formula, symmetry, method, refractive index at long wavelengths
NaRb2RhF6, R-3, ML-r²SCAN shifted to the HSE06 gap, 1.533